Machine-learning estimates, not calculations

crystal & symmetry & system & theory & remark & result \\
\hline
zinc-blende GaAs & F-43m & Nb_Ga-H_i complex & ML-HSE06 & - & fixed-charge binding energy (q = 0) 0.98 eV \\
monoclinic ZrO2 & P21/c & C_Zr-Ge_Zr complex & surrogate HSE06 & - & binding energy (positive if they attract) (C_Zr(+2) + Ge_Zr(+1) → C_Zr–Ge_Zr(+3)) 0.79 eV \\
β-Si3N4 & - & Si occupying one N site with the Sn-on-Si substitution as its nearest neighbour & ML-predicted HSE06 & - & Fermi-level-dependent binding energy at the valence band's top 3.05 eV \\
Al2O3 & - & Co in interstitial configuration [0], corundum & estimated r2SCAN & - & activation energy for migration 1.75 eV \\
HfZrO4 & Pc & complex of interstitial O and I substituting for O at nearest-neighbour separation, an ordered alloy & ML-predicted HSE06 & shallow levels aren't counted & thermodynamic -1/-3 level above the valence band 5.03 eV \\
B3 AlAs & - & Se occupying one As site with the Sr_Al substitutional defect as its nearest neighbour & surrogate HSE06 & - & binding energy at E_F = the valence band's top 0.19 eV \\
TiO2 & - & Ru atom at an interstitial site in charge state 0, rutile & estimated r2SCAN & - & long-range migration barrier 1.53 eV \\
ferroelectric orthorhombic HfO2 & - & first-neighbour pair formed by Cu on the Hf sublattice and interstitial F & ML-estimated HSE06 & shallow levels aren't counted & position of the +1/0 level above the VBM 0.47 eV \\
diamond cubic Si & - & extra, interstitial N atom beside Br at a Si site & ML-estimated HSE06 & shallow levels aren't counted & thermodynamic +2/+1 level above the valence band 0.65 eV \\
4H-SiC & - & Cd on C's site next to Si on C's site & estimated HSE06 & shallow levels aren't counted & -1/-2 charge-state transition energy above the VBM 2.27 eV \\
ZnS & - & N_S with a neighbouring V_S in charge state +3, zinc-blende & surrogate r2SCAN & - & energy barrier for diffusion (excluding formation) 1.73 eV \\
zinc-blende InP & - & complex of one Ge atom in place of a host In atom and S occupying one P site at nearest-neighbour separation & surrogate HSE06 & - & fixed-charge binding energy (q = 0) -0.26 eV \\
wurtzite AlN & - & B on Al's site next to La on Al's site & ML-estimated HSE06 & shallow levels aren't counted & thermodynamic charge transition level (+2/+1) from the valence band 0.03 eV \\
zinc-blende GaSb & - & Mg_Ga substitution next to an extra, interstitial Co atom & ML-estimated HSE06 & - & energy released by the reaction Mg_Ga(-1) + Co_i(+1) → Mg_Ga–Co_i(0) 0.4 eV \\
quartz (silicon(IV) oxide) & P3_221 & complex formed by interstitial vanadium and interstitial beryllium & estimated HSE06 & shallow levels aren't counted & charge-state transition level (3+/+) referenced to the VBM 3.36 eV \\
Si2N2O & Cmc21 & complex of the N monovacancy and substitutional Mg on the Si site at nearest-neighbour separation & ML-HSE06 & shallow levels aren't counted & ε(+1/0) above the valence band maximum 1.39 eV \\